Calculated results with some random noise added

ZnSe (space group F-43m), interstitial P [-1], zinc-blende by approximate r2SCAN → energy barrier for diffusion (excluding formation) (in all three dimensions) 0.79 eV